ML-r²SCAN+rVV10 predicts that MgAgSb (space group P21/m, No. 11) has an estimated band gap of 0.00 eV.
ML-PBEsol gives Ho4Ni2C (space group Fd-3m, No. 227) (remark: 4f levels left out) an estimated band gap of 0.00 eV.
ML-r²SCAN predicts that NbZn14Sb (space group P4/mmm, No. 123) has an estimated band gap of 0.00 eV.
ML-r²SCAN+rVV10 predicts that C12H12Br3N2Sb (space group P-1, No. 2) has an estimated band gap of 2.36 eV.
ML-r²SCAN gives Y2PdS (space group C2/c) an estimated band gap of 0.00 eV.
ML-r²SCAN predicts that Ca4AuInN2 (space group Amm2, No. 38) has an estimated band gap of 0.00 eV.
ML-r²SCAN+rVV10 predicts that Cu2Sn2As3N (space group C2, No. 5) has an estimated band gap of 0.00 eV.
ML-r²SCAN predicts that BaCaAu2Al2 (space group P4mm) has an estimated band gap of 0.00 eV.
ML-optB86b-vdW predicts that ZrAuSn (space group F-43m, No. 216) has an estimated band gap of 0.00 eV.
ML-r²SCAN gives Sr4CaSi2 (space group Cmmm, No. 65) an estimated band gap of 0.00 eV.
ML-r²SCAN+rVV10 predicts that Mn2PdBi2 (space group P3m1, No. 156) has an estimated band gap of 0.00 eV.
ML-r²SCAN gives LaRuAl4 (space group Pmma) an estimated band gap of 0.00 eV.
ML-r²SCAN gives Ba6RhSiCu2 (space group R-3m, No. 166) an estimated band gap of 0.00 eV.
ML-r²SCAN+rVV10 gives LaSeSb2 (space group P4/nmm, No. 129) an estimated band gap of 0.00 eV.
ML-r²SCAN gives CaMg2Ni3As6Rh3O11 (space group P3, No. 143) an estimated band gap of 0.00 eV.
ML-r²SCAN predicts that Ca2Hf3Zn4CuPd (space group P-6m2, No. 187) has an estimated band gap of 0.00 eV.
ML-r²SCAN gives ScZrSi2 (space group P21/m, No. 11) an estimated band gap of 0.00 eV.
ML-r²SCAN gives Li5TcO6 (space group C2/m, No. 12) an estimated band gap of 1.65 eV.
ML-r²SCAN gives Sc6InB2Pb (space group R-3m, No. 166) an estimated band gap of 0.00 eV.
ML-r²SCAN+rVV10 predicts that C11H10N2O2 (space group P21, No. 4) has an estimated band gap of 2.85 eV.
ML-r²SCAN predicts that CoNb2Al4 (space group Pnnm) has an estimated band gap of 0.00 eV.
ML-r²SCAN predicts that YNiZnGe2 (space group P-3m1, No. 164) has an estimated band gap of 0.00 eV.
ML-r²SCAN predicts that K3Na3Ho2Si4O14 (space group P-1, No. 2) (remark: 4f levels left out) has an estimated band gap of 5.03 eV.
ML-r²SCAN gives NaC4 (space group Pmma, No. 51) an estimated band gap of 0.00 eV.